Machine-learning estimates for materials that may not exist:

ML-r²SCAN+rVV10 run on V(110) in contact with Sr-terminated SrVO₃(001) (cubic perovskite type) (remark: this method failed a lab check) finished: work of interfacial separation per unit area = 1.88 J m-2
ML-HSE06 + spin-orbit coupling run on In0.625Al0.1875Ga0.1875As/In0.4375Al0.5Ga0.0625As0.375P0.625 on AlAs(001) (remark: this method failed a lab check) finished: conduction band discontinuity ΔE_c (positive if higher in In₀.₄₃₇₅Al₀.₅Ga₀.₀₆₂₅As₀.₃₇₅P₀.₆₂₅) = 0.52 eV
ML-r²SCAN run on rubidium barium bismuth oxide RbBaBiO₄ (P4bm) finished: shear elastic modulus = 31.4 GPa
ML-r²SCAN+rVV10 run on C₇H₈O₄(113̄) (P2₁/c) finished: surface energy σ = 0.18 J m-2
ML-r²SCAN run on Nb12VSn3 (C2) finished: bulk modulus B_0 = 168 GPa
ML-r²SCAN run on La₃Al deposited on amorphous Al₂O₃, with 7 O/nm² at the interface (remark: a learned potential made the glass) finished: work of adhesion W_ad for rigid separation = 2.77 J m-2
an ML model of a dielectric-dependent hybrid + spin-orbit coupling run on PbHfO3/Ba0.5Sr0.5Hf0.75Ti0.25O3 on SrTiO3(001) (remark: this method failed a lab check) finished: conduction band discontinuity ΔE_c (positive if higher in Ba₀.₅Sr₀.₅Hf₀.₇₅Ti₀.₂₅O₃) = 0.38 eV
ML-r²SCAN+U run on FeLaCrMoO6 (Pc) finished: shear elastic modulus = 81 GPa